1. (110) Ti4CrC5 surface [I4/m]: ML-DFT (r2SCAN) adsorption energy of F by r2SCAN -0.97 eV
2. (001) CuBe3B2N2 surface [Amm2]: ML-RPBE adsorption energy of H by RPBE -0.17 eV
3. (112) Co3AlN4 surface [Immm]: an ML model of the study of adsorption in HSE06+D4 (starting from r2SCAN's structures) adsorption energy of O by HSE06+D4 0.55 eV
4. (10-11) LiAu surface [P-6m2]: an ML model of the study of adsorption in HSE06 (starting from r2SCAN+rVV10's structures) adsorption energy of H by HSE06 -0.08 eV
5. (0001) O4SeTe2 surface [R-3m]: ML-DFT (r2SCAN) adsorption energy of F by r2SCAN 1.14 eV
6. (011) Y4Zr5Sc6Zn18Rh12 surface [Pmmn]: an ML model of the study of adsorption in HSE06 (starting from r2SCAN's structures) adsorption energy of H by HSE06 -0.89 eV
7. (4-1-32) Mn3Se4 surface [R-3]: an ML model of the study of adsorption in HSE06+D4 (starting from r2SCAN+U's structures) adsorption energy of H2O by HSE06+D4 -0.62 eV
8. (100) BaZn2In2 surface [P4/nmm]: ML-BEEF-vdW, on RPBE's structures adsorption energy of O by BEEF-vdW -1.12 eV
9. (023) CaHfS3 surface [P-1]: an ML model of the study of adsorption in HSE06+D4 (starting from r2SCAN's structures) adsorption energy of O by HSE06+D4 1.14 eV
10. RuAl [P213], (110) surface: an ML model of the study of adsorption in HSE06 (starting from r2SCAN's structures) adsorption energy of H by HSE06 -0.81 eV
11. (100) Pd9Au2Zn surface [P4/mmm]: ML-RPBE adsorption energy of CH3 by RPBE 0.97 eV
12. (10-10) ThSi3 surface [P63/mmc]: ML-RPBE adsorption energy of H by RPBE 0.00 eV
13. (001) Hf7Rh10Ga3 surface [Cm]: ML-RPBE adsorption energy of OH by RPBE -1.14 eV
14. (103) ThPd2Ge2 surface [I4/mmm]: an ML model of the study of adsorption in HSE06+D4 (starting from r2SCAN's structures) adsorption energy of H by HSE06+D4 -0.15 eV
15. (021) Y3Sc2MnAl5Ir10 surface [Pmmn]: ML-RPBE adsorption energy of CO by RPBE -2.11 eV
16. (100) SrSe surface [Fm-3m]: ML-RPBE adsorption energy of H by RPBE 1.92 eV